Learned estimates of DFT results for possibly hypothetical materials (not simulated directly).

When Y₂Sr₃O₆ (#167) is calculated with ML-r²SCAN, the predicted band gap is 4.34 eV.
We ran ML-r²SCAN on ZnPdRhMg (#119) and found that its predicted band gap is 0.00 eV.